ML-DFT (r2SCAN) predicts that Zr4AlBi2N2 in P6_3/mmc has a compression modulus of 88 GPa.
ML-r2SCAN+U+rVV10 on a learned potential's paths predicts that chlorine diffusion via vacancies in NiCl2 (nickel dichloride) in R-3m (ion charge: -1, path: the easiest) has a migration energy ΔEm of 1.1 eV.